Q: What does ML-r²SCAN+rVV10 give for the Bi(0001)/MgAl₂O₄(001) (spinel type) interface (remark: this method failed a lab check)?
A: The work of separation is 0.31 J/m².